Machine-learning estimates, not calculations

- HfO2 (space group Pca21), S on O's site next to Si on Hf's site: ML-estimated HSE06 binding energy (positive if they attract) (S_O(+6) + Si_Hf(0) → S_O–Si_Hf(+6)) 3.19 eV